Machine-learning estimates, not calculations

Calculations on bct In(101) grown on rhombohedral KErTe2(10-11) with estimated r2SCAN+rVV10 (remark: this method failed a lab check: work of separation) yield a work of separation of 0.38 J/m².
With estimated r2SCAN+rVV10, we obtain for F-43m CdS(100) on Fd-3m MgAl2O4(100) a work of separation of 2.07 J/m².
Calculations on the interface between Sc(0001) and ZrSi(210) (FeB structure) with estimated r2SCAN+rVV10 (remark: this method has passed no lab check, and failed one on pairs that react) yield a work of separation of 3.21 J/m².
Calculations on tetragonal Ba2Nb5O9(001) grown on orthorhombic AuSn4(010) with estimated r2SCAN+rVV10 yield a work of separation of 0.99 J/m².
Calculations on orthorhombic BaAg2(011) grown on orthorhombic PtSi(100) with estimated r2SCAN+rVV10 yield a work of separation of 2.12 J/m².
Calculations on hexagonal SrPd5(0001) grown on anti-K2NiF4-type Ca4P2O(001) with estimated r2SCAN+rVV10 (remark: this method failed a lab check: work of separation) yield a work of separation of 2.37 J/m².
With estimated r2SCAN+rVV10, we obtain for monoclinic Cu6Sn5(001) grown on tetragonal CuMnAs(100) a work of separation of 1.95 J/m².
With estimated r2SCAN+rVV10, we obtain for orthorhombic CrB(111) grown on tetragonal ZnCN2(100) (remark: this method failed a lab check: work of separation) a work of separation of 0.82 J/m².
Calculations on cubic ZrRu(110) grown on tetragonal Sr2TiO4(001) with estimated r2SCAN+rVV10 (remark: this method failed a lab check: work of separation) yield a work of separation of 1.3 J/m².
With estimated r2SCAN+rVV10, we obtain for MAX-phase Zr2InN(0001) grown on cubic ThO2(111) (remark: this method failed a lab check: work of separation) a work of separation of 1.69 J/m².
Calculations on the interface between Ti(0001) and CaF2(110) (fluorite structure) with estimated r2SCAN+rVV10 (remark: this method failed a lab check: a work of adhesion's change between two substrates) yield a work of separation of 0.97 J/m².
Calculations on P6/mmm ScB2(10-11) on Fd-3m ZrMo2(110) with estimated r2SCAN+rVV10 yield a work of separation of 3.98 J/m².
With estimated r2SCAN+rVV10, we obtain for cubic PtAl(100) grown on tetragonal RuIn3(001) (remark: this method failed a lab check: work of separation) a work of separation of 2.21 J/m².
With estimated r2SCAN+rVV10, we obtain for the interface between Sb(0001) and Pd2Si(0001) (Fe2P structure) (remark: this method has passed no lab check, and failed one on pairs that react) a work of separation of 1.26 J/m².
With estimated r2SCAN+rVV10, we obtain for cubic CoSi(100) grown on D03 LaMg3(111) a work of separation of 2.74 J/m².
With estimated r2SCAN+rVV10, we obtain for Pm-3m Ti3AlN(100) on Fd-3m SrPd2(111) a work of separation of 2.14 J/m².